Estimates for ideal, clean interfaces

Formula	Functional	Remark	Result
Ru₂Si (001)/Ba₂CaWO₆ (101) stack	ML-predicted r²SCAN+rVV10	this method failed a lab check: work of separation	work of separation (WoS) 1.32 J m-2
Immm Ti3B4(001) on P63/mmc NiSb(10-10)	ML-predicted r²SCAN+rVV10	-	work of separation (WoS) 2.42 J m-2
Ta (111)/Mo₂C (010) stack	ML-predicted r²SCAN+rVV10	-	work of separation (WoS) 5.7 J m-2
hexagonal C (0001)/TaC (100) stack	ML-predicted r²SCAN+rVV10	-	work of separation (WoS) 0.61 J m-2
SrF₂ (111)/cubic GeTe (100) stack	ML-predicted r²SCAN+rVV10	-	work of separation (WoS) 0.23 J m-2
Sc₂S₃ (001)/Xe (110) stack	ML-predicted r²SCAN+rVV10	-	work of separation (WoS) 0.16 J m-2
YMg (100)/NdS (100) stack	ML-predicted r²SCAN+rVV10	-	work of separation (WoS) 1.26 J m-2
TiSi₂ (010) (Fddd)/Ta₃B₂ (110) stack	ML-predicted r²SCAN+rVV10	-	work of separation (WoS) 4.08 J m-2
Im-3m Na(110) on P4132 Ta3Al2C(100)	ML-predicted r²SCAN+rVV10	-	work of separation (WoS) 1.51 J m-2
Fm-3m PaN(111) on P42/mnm GeO2(101)	ML-predicted r²SCAN+rVV10	this method failed a lab check: work of separation	work of separation (WoS) 7.09 J m-2
Ag₂O₃ (110)/KN₃ (112) stack	ML-predicted r²SCAN+rVV10	-	work of separation (WoS) 0.86 J m-2
Cs₂HgO₂ (001)/NiO (100) stack	ML-predicted r²SCAN+rVV10	-	work of separation (WoS) 0.4 J m-2
P63/mmc MnSb(10-10) on Ama2 Sr2SnS4(100)	ML-predicted r²SCAN+rVV10	this method failed a lab check: work of separation	work of separation (WoS) 0.6 J m-2
Pnma Pd3B(001) on R-3c LaAlO3(11-20)	ML-predicted r²SCAN+rVV10	this method failed a lab check: work of separation	work of separation (WoS) 1.86 J m-2
ScSi (010)/W₂B (211) stack	ML-predicted r²SCAN+rVV10	-	work of separation (WoS) 3.34 J m-2
LaPd₃ (100)/Pb₂OClF (010) stack	ML-predicted r²SCAN+rVV10	this method failed a lab check: work of separation	work of separation (WoS) 0.75 J m-2
δ-NbN (100)/Ti₅Te₄ (100) stack	ML-predicted r²SCAN+rVV10	-	work of separation (WoS) 0.62 J m-2
MnSe (100)/CaZnF₄ (001) stack	ML-predicted r²SCAN+rVV10	-	work of separation (WoS) 1.09 J m-2
Nb₅Te₄ (100)/Pt (111) stack	ML-predicted r²SCAN+rVV10	-	work of separation (WoS) 2.2 J m-2
FeNi₃ (100)/GeS (100) stack	ML-predicted r²SCAN+rVV10	this method failed a lab check: work of separation	work of separation (WoS) 2.2 J m-2
AgInO₂ (112̄0)/ZnV₂O₆ (201) stack	ML-predicted r²SCAN+rVV10	-	work of separation (WoS) 0.96 J m-2
NdS (100)/RbCaF₃ (100) stack	ML-predicted r²SCAN+rVV10	this method failed a lab check: work of separation	work of separation (WoS) 0.69 J m-2
I4/mmm ZrH2(101) on Pm-3m ThRh3(111)	ML-predicted r²SCAN+rVV10	-	work of separation (WoS) 2.88 J m-2
Nb₅B₆ (010)/CaWO₄ (001) stack	ML-predicted r²SCAN+rVV10	this method failed a lab check: work of separation	work of separation (WoS) 1.85 J m-2
P2/c ScNbO4(110) on Cmcm CaPtO3(110)	ML-predicted r²SCAN+rVV10	-	work of separation (WoS) 2.55 J m-2
AlB₂ (0001)/SrTiO₃ (110) stack	ML-predicted r²SCAN+rVV10	this method failed a lab check: work of separation	work of separation (WoS) 1.64 J m-2
NbB₂ (101̄1)/NiAl (110) stack	ML-predicted r²SCAN+rVV10	-	work of separation (WoS) 2.86 J m-2
Th₂N₂Te (101)/BeTe (111)A stack	ML-predicted r²SCAN+rVV10	-	work of separation (WoS) 1.05 J m-2
Sc₃InN (100)/Zr₉S₂ (001) stack	ML-predicted r²SCAN+rVV10	-	work of separation (WoS) 2.73 J m-2
RhTe (101̄0)/SnO₂ (100) stack	ML-predicted r²SCAN+rVV10	this method failed a lab check: work of separation	work of separation (WoS) 0.41 J m-2
HfSi (210)/InNbO₄ (010) stack	ML-predicted r²SCAN+rVV10	this method failed a lab check: work of separation	work of separation (WoS) 1.79 J m-2
LiAlO₂ (100) with a Ta (110) overlayer	ML-predicted r²SCAN+rVV10	this method failed a lab check: a work of adhesion's change between two substrates	interfacial cleavage energy 1.21 J m-2